Neural-network predictions.

Q: What does ML-DD-RSH-CAM give for Li on Zn's site in CdZnO2 (Pna21) (remark: further charges may be stable)?
A: The charge-state transition level (0/1−) under the CBM is 1.58 eV.

Q: What does ML-r2SCAN give for the Sc-Ru-Rh compound Sc3Ru2Rh (P4/mmm)?
A: The imaginary dielectric function ε2(633 nm) is 10.8.

Task: estimate the ML-r2SCAN result for the Sr-Zn-In-Sn compound Sr3Zn2In2Sn4 (P-3m1).
Answer: R at λ = 650 nm 55.2 %

Q: What does ML-r2SCAN give for HfLiNi6 (P63/mmc)?
A: The position of the lowest plasmon resonance is 11.0 eV.